Task: estimate the ML-r2SCAN result for TiPt3 on diamond(110).
Answer: specific interfacial energy 4.31 J/m^2

Task: estimate the ML-r2SCAN result for CaLa2Se6Zr [P2_1/c].
Answer: r2SCAN-BTE orientationally averaged lattice thermal conductivity at 300 K in the isotopically pure limit 1.07 W m⁻¹ K⁻¹

Q: What does ML-HSE06 give for AuK4O4(21-30) [P6_3mc] (from the bulk band edges)?
A: The ionisation energy is 3.40 eV.

Q: What does ML-r2SCAN+rVV10 with HSE06 band edges give for K(110) on ZnWO4(010) (wolframite structure)?
A: The n-type barrier height is 0.18 eV.